Output of a DFT surrogate for possibly hypothetical materials:

ML-DFT (PBEsol) run on Mg2YBaB7O15 (Cmcm, no. 63) finished: modulus of elasticity in shear = 60 GPa
an ML model of a learned potential run on amorphous Al0.79Si0.21O1.6 finished: ρ = 2.8 g/cm^3
ML-r2SCANh run on RbNbS5 (P21/c) finished: ε_s = 9
ML-HSE06 with spin–orbit coupling run on Zn0.5Cd0.5Se0.9375Te0.0625/AlxGa1−xAs (x = 0.125) interface, pseudomorphic on GaP(001) (remark: this method failed a lab check) finished: E_v(Zn0.5Cd0.5Se0.9375Te0.0625) - E_v(Al0.125Ga0.875As) = -0.6 eV
ML-r2SCAN meta-GGA run on Co (P63/mmc), (10-10) surface finished: vacuum work function = 4.7 eV
ML-HSE06 hybrid DFT run on Mg26PbO27 (F-43m, no. 216) finished: estimated bandgap energy = 3.3 eV
ML-r2SCAN+rVV10 run on (201) MnGe2N4 surface (C2/m, no. 12) finished: surface energy σ = 1.2 J m-2
ML-r2SCAN+rVV10 with HSE06 band edges run on Cd2MgTe3 (Cc), Cd on Mg's site, in the growth that favours it most (remark: further charges may be stable) finished: ΔH_f (E_F = E_VBM + E_g/2) = 0.0 eV
ML-r2SCAN meta-GGA run on amorphous Mo0.71Al0.29 (remark: a learned potential made the glass) finished: ρ = 8.1 g/cm^3
ML-r2SCAN meta-GGA run on Sr3Mg on an a-Al2O3 substrate (remark: a learned potential made the glass) finished: work of separation W_sep without relaxation = 2.5 J m-2
ML-r2SCAN meta-GGA run on LaPd5Al2 (I4/mmm) finished: estimated bandgap energy = 0.0 eV
ML-r2SCAN+rVV10 with HSE06 band edges run on interface between tantalum (110) and BaO-terminated cubic perovskite-structured barium zirconate (001) finished: electron Schottky barrier = 0.5 eV